Properties predicted by machine learning for known or invented materials (not first-principles results):

compound; symmetry; theory; result
AgZn2AlO4; Pmn21; ML-DFT-HSE06; optical permittivity ε_opt 3.6
lithium orthoantimonate; Pmn2_1; ML-r2SCANh; optical permittivity ε_opt 2.8
IrRhBaO6; P312; ML-DFT-HSE06; optical permittivity ε_opt 9
InMg2AgS4; I-42m; ML-DFT-r2SCAN; ε_elec from r2SCAN 4.8